All values below are estimates from a machine-learned model of what the named method would give, not calculations or measurements. Some random noise has been added.

ML-r2SCAN+rVV10 work of separation for the interface between Au (111) and K-terminated KMgF3 (001) containing 9.6 atoms of B per square nanometre (remark: this method failed a lab check: a work of adhesion's change between two substrates): about 0.6 J/m².
If you need the impurity-modified work of separation for Ba (110) on N-terminated Ti3AlN (001) with F at 12.6 atoms per nm² where the two meet (remark: this method has passed no lab check, and failed one on pairs that react), ML-r2SCAN+rVV10 gives 0.81 J/m².
The interface segregation energy obtained with ML-r2SCAN for the a-HfTiO4/Si (100) interface with interstitial O (remark: an idealized interface; a learned potential made the glass) is -0.6 eV.
When In occupying one Si site at the interface of Gd3Si5 on SiGe (100) (remark: an idealized interface) is treated with ML-r2SCAN, the segregation energy (energy change on moving the dopant from inside the semiconductor to its most stable interface site) is about -1.3 eV.
We consider an interface between Pd and Si (110) containing S occupying one Si site (remark: an idealized interface), for which the ML-r2SCAN interface segregation energy (lowest-energy interface site minus semiconductor bulk site) is about -2.7 eV.
In the case of O on Si's site next to interstitial Au in zinc-blende SiGe (F-43m, an ordered alloy), the E_bind (energy cost of separating the pair) for neutral defects from ML-HSE06 is 2.11 eV.
The ML-r2SCAN+rVV10 impurity-modified work of separation for the Ta (110)/polar orthorhombic hafnia-structured HfO2 (110) stack with 2.7e14 Si atoms per square centimetre between the layers (remark: this method failed a lab check: a work of adhesion's change between two substrates) is about 1.6 J/m².
The value we adopt for the ML-r2SCAN relaxed work of separation of the In (101)/YF3 (111) interface after the addition of a sheet density of 5.9e14 F atoms per cm² (remark: not checked against measurements) is about 0.78 J/m².
ML-HSE06 binding energy (neutral pair from neutral constituents, positive means attraction) for a bromine substitutional on silicon adjacent to a ruthenium interstitial defect in zinc-blende GeSi (ordered mixed crystal): about 1.60 eV.
Density functional theory with ML-HSE06 puts the complex binding energy (energy released on pairing) for neutral defects for Sn_Si-W_i in Si-I at about 0.54 eV.
Turning to Al (111) on SrF2 (110) with 2.8 Cl atoms per square nanometre between them (remark: this method failed a lab check: a work of adhesion's change between two substrates), the ML-r2SCAN+rVV10 relaxed interfacial work of separation amounts to 0.48 J/m².
In the case of Au (001) deposited over N at an areal density of 6.8 nm^-2 on IrSi (011) (remark: not checked against measurements), the relaxed separation work (lower of the values for leaving the impurity on the film or on the substrate) from ML-r2SCAN is 1.3 J/m².
ML-r2SCAN | Sn at a site normally held by Ge where Au meets Ge (100) (remark: an idealized interface) | dopant segregation energy (positive if the dopant prefers the semiconductor interior to every interface site) | about -0.36 eV
What does ML-r2SCAN give for the relaxed interfacial work of separation of the Cr (110)/Y2O3 (110) junction incorporating a sheet density of 1.0e15 O atoms per cm² (remark: not checked against measurements)? 0.6 J/m².
The ML-r2SCAN data give the segregation energy for the P_Si substitutional defect at the Si (100) face beneath a layer of a-Sc0.9Al0.1O1.5 (remark: an idealized interface; a learned potential made the glass) as -0.5 eV.
Next is a Cu–Ni defect pair (Cu_i–Ni_Ge) in α-Ge, where ML-HSE06 puts the binding energy (energy cost of separating the pair) for neutral defects at about 1.6 eV.
